These notes report only estimates from a machine-learned model of what the named methods would give, not calculations or measurements. Some random noise has been added.

For reference, the surrogate r2SCAN+rVV10 work of separation after relaxation for Ag (111) in contact with rhenium diboride-type ReB$_2$ (11$\bar{2}$0) across an interface containing 11.4 atoms/nm² of Si (remark: this method has passed no lab check, and failed one on pairs that react) is 1.52 J m⁻².
Method: surrogate r2SCAN+rVV10; property: relaxed film-substrate work of separation; structure: Mo (110) in contact with antifluorite-type Na$_2$O (111) across an interface containing 13.5 N atoms per square nanometre (remark: this method failed a lab check: a work of adhesion's change between two substrates); value: 0.4 J m⁻².
The entry for the Nb (110)/rock salt-type HfN (110) interface with F impurities at 1.1e15 cm⁻² (remark: not checked against measurements) records the surrogate r²SCAN work of separation after relaxation as 0.4 J m⁻².
Result for Bi (0001) on TiSi$_2$ (010) (C49 type) with 3/4 ML of Mg between them (remark: not checked against measurements), surrogate r²SCAN level, work of separation: 1.0 J m⁻².
Surrogate r²SCAN predicts the relaxed work of adhesion for In (101) on VSi-ended A15-type V$_3$Si (001) with 1/3 ML of C where the two meet (remark: not checked against measurements) to be 1.7 J m⁻².
For reference, the surrogate r²SCAN relaxed work of adhesion for the Tl (0001)-on-Fe2P-type Pd$_2$Si (0001) interface carrying 1 ML of N (remark: not checked against measurements) is 0.6 J m⁻².
For the relaxed separation work for fluorite-type SrF$_2$ (111) coated with Fe (110), with B at an areal density of 7.0 nm^-2 at the boundary (remark: this method failed a lab check: a work of adhesion's change between two substrates), the surrogate r2SCAN+rVV10 value is 0.5 J m⁻².
For a system consisting of Co (0001) deposited over 8.6 H atoms per square nanometre on X1 oxyorthosilicate-type La$_2$SiO$_5$ (100) (remark: this method failed a lab check: a work of adhesion's change between two substrates), the surrogate r2SCAN+rVV10 relaxed separation energy per unit area is about 0.7 J m⁻².
System: the Sn (100)/MnP-type PtSi (111) interface after the addition of B at a coverage of 1.21 ML (remark: not checked against measurements); functional: surrogate r²SCAN; relaxed separation work: 1.05 J m⁻².
Checked the surrogate r²SCAN relaxed work of separation (impurity left on the energetically preferred surface) for CrB-type NbB (010) covered first with 10.4 atoms/nm² of C and then with Pb (111) (remark: not checked against measurements) and got about 0.3 J m⁻².
The surrogate r2SCAN+rVV10 prediction for the interfacial work of separation of Ir (001) on rock salt-type NaF (001) with H at a dose of 9.6e14 cm^-2 between them (remark: this method failed a lab check: a work of adhesion's change between two substrates) is about 0.33 J m⁻².
We consider B-ended aluminium diboride-type HfB$_2$ (0001) coated with Cd (0001), with an amount of N equivalent to 0.31 ML at the boundary (remark: this method has passed no lab check, and failed one on pairs that react), for which the surrogate r2SCAN+rVV10 relaxed film-substrate work of separation is about 1.5 J m⁻².
This section concerns an interface holding F at a dose of 7.5e14 cm^-2 between In (101) and N-ended TaN (0001) (tungsten carbide type) (remark: this method has passed no lab check, and failed one on pairs that react), whose work of separation (relaxed separated slabs minus the joined interface, per unit area, with the impurity on its preferred side) in surrogate r2SCAN+rVV10 is 2.1 J m⁻².
The entry for the Bi (0001)-on-A-type sesquioxide-type La$_2$O$_3$ (0001) interface carrying 1.3e15 F atoms per square centimetre (remark: this method failed a lab check: a work of adhesion's change between two substrates) records the surrogate r2SCAN+rVV10 relaxed work of separation (impurity left on the energetically preferred surface) as 1.5 J m⁻².
For the relaxed film-substrate work of separation for the NiAl (110)/rock salt-type VC (001) junction incorporating 2.6e14 H atoms per square centimetre (remark: this method has passed no lab check, and failed one on pairs that react), the surrogate r2SCAN+rVV10 value is 1.6 J m⁻².
Result for the interface between Ru (0001) and δ-MoN-type MoN (10$\bar{1}$0) containing 11.4 C atoms per square nanometre (remark: not checked against measurements), surrogate r²SCAN level, relaxed separation work: 2.22 J m⁻².
